Ba2ZnS2F2 [#115] was studied in ML-r2SCAN+rVV10 and r2SCAN, where its m*_pol (electron) equals 0.63 mₑ.

Within ML-r2SCAN+rVV10 and r2SCAN, MgZnSe2 [I-42d] is found to have a m*_pol (electron) of 0.194 mₑ.

Within ML-r2SCAN, RbNH2SO3 [#14] is found to have a m*_pol (electron) of 1.29 mₑ.

Within ML-r2SCAN+rVV10 and r2SCAN, SnSeS [#156] is found to have a m*_pol (electron) of 0.47 mₑ.

Within ML-r2SCAN, ordered Ba0.8Sr0.2PbO3 [#123] is found to have a m*_pol (electron) of 0.232 mₑ.

KCaP3O9 [P-1] was studied in ML-r2SCAN, where its m*_pol (electron) equals 1.04 mₑ.

Within ML-r2SCAN, Y2ZrO5 [Cmcm] is found to have a m*_pol (electron) of 0.97 mₑ.

K2CdSi2Te4S2 [#11] was studied in ML-r2SCAN, where its m*_pol (electron) equals 1.03 mₑ.

CuAg2PPtSe5 [#81] was studied in ML-r2SCAN, where its m*_pol (electron) equals 0.228 mₑ.

Within ML-r2SCAN+rVV10 and r2SCAN, La13Gd3TiNi15O41 [Pmm2] is found to have a m*_pol (electron) of 2.79 mₑ.

Within ML-r2SCAN, Ra4SrSn5O15 [#123] is found to have a m*_pol (electron) of 0.250 mₑ.

Mg2ZnWN4 [I-42m] was studied in ML-r2SCAN, where its m*_pol (electron) equals 0.74 mₑ.

Within ML-r2SCAN, ordered SrGe0.5Si0.5N2 [#82] is found to have a m*_pol (electron) of 0.47 mₑ.

BiSbS4 [#10] was studied in ML-r2SCAN+rVV10 and r2SCAN, where its m*_pol (electron) equals 0.49 mₑ.

La2W3O12 [#5] was studied in ML-r2SCAN, where its m*_pol (electron) equals 8.0 mₑ.

Within ML-r2SCAN, Sr6Ga6Pb3O19 [#5] is found to have a m*_pol (electron) of 2.40 mₑ.